compound	symmetry	system	functional	remark	result
Li2VO3	Cc	interstitial V, in the growth that favours it most	ML-r2SCAN with HSE06 band edges	further charges may be stable	defect formation energy at mid-gap 2.75 eV
rock-salt MgO(100) on top of tetragonal Ta$_2$B(211)	-	-	ML-r2SCAN+rVV10	this method failed a lab check	work of separation 1.36 J/m²
Zr$_2$CdSr	Cmcm, no. 63	(021) face	ML-r2SCAN+rVV10	-	workfunction 3.01 eV
interface between a-B$_{0.6}$As$_{0.4}$O$_{1.9}$ and 4H-SiC	-	-	ML-r2SCAN with hybrid band edges	a learned potential made the glass; this method failed a lab check	conduction band step from 4H-SiC to B$_{0.6}$As$_{0.4}$O$_{1.9}$ 2.31 eV
magnesium selenide	P6$_3$mc, no. 186	diffusion of interstitial Mg, ion charge: 2, path: the easiest	ML-r2SCAN+rVV10 on a learned potential's paths	-	migration barrier E$_m$ 0.73 eV
Zr$_6$Hf$_2$N	P$\bar{3}$m1, no. 164	neutral missing Hf atom, Hf-rich	ML-DFT-r2SCAN	-	ΔE$_f$ 3.06 eV
ordered Ga$_{0.5}$Al$_{0.5}$P	P$\bar{4}$m2, no. 115	Ca on the Al site	ML-DFT-HSE06	further charges may be stable	E(+1/0) - E$_{VBM}$ 0.17 eV
RbInH3	P-62m	-	ML-DFT-r2SCAN	-	ε$_∞$ (r2SCAN) 3.25
BeV2O4	P21/c	(11-2) surface	ML-r2SCAN+U	-	specific surface energy 1.69 J/m²
ZnS(110)–TiRh$_3$ interface	-	-	ML-DFT-r2SCAN	-	interfacial energy 0.63 J/m²
Ru$_5$Re$_2$Mn$_4$Sc$_2$	P$\bar{3}$m1, no. 164	-	ML-r2SCAN, from the Fermi surface	-	mean intraband plasma frequency 2.39 eV
α-Ga$_2$O$_3$(11$\bar{2}$0)–Hf$_5$Ga$_3$ interface	-	-	ML-r2SCAN with HSE06 band edges	this method failed a lab check	n-SBH 0.16 eV